{"formula": "amorphous C87Sr7Zr6 oxide", "xc": "ML-r2SCAN+rVV10", "remark": "a learned potential made the glass", "Young's modulus E [GPa]": 42.0}
{"formula": "orthorhombic Pr2WO6", "sg": "Ccce", "xc": "ML-r2SCAN", "electronic contribution to the dielectric constant from r2SCAN": 4.39}
{"formula": "monoclinic Hf2O2TeS(11-1)", "sg": "P21", "xc": "ML-r2SCAN", "surface energy per unit area [J/m²]": 0.65}
{"formula": "CuV3O8", "sg": "P21/c", "case": "V on Cu's site", "xc": "ML-r2SCAN with HSE06 band edges", "remark": "further charges may be stable", "(+1/0) charge transition level above the VBM [eV]": 1.35}
{"formula": "trigonal Sb2Te(0001)", "sg": "P-3m1", "xc": "an ML model of the study of adsorption in HSE06 (starting from r2SCAN+rVV10's structures)", "E_ads(H) from HSE06 [eV]": 0.85}
{"formula": "tetragonal Ta10Nb5HgBi2", "sg": "P4/mmm", "xc": "ML-r2SCAN", "ΔEf [eV atom⁻¹]": 0.02}
{"formula": "TaW/a-ZrO2 gate stack, with 2 O/nm² at the interface", "xc": "ML-r2SCAN", "remark": "a learned potential made the glass; this method failed a lab check", "WF_eff [eV]": 3.96}
{"formula": "V3Hf/a-HfO2 gate stack, with 7 O/nm² at the interface", "xc": "ML-r2SCAN", "remark": "a learned potential made the glass; this method failed a lab check", "WF_eff [eV]": 3.67}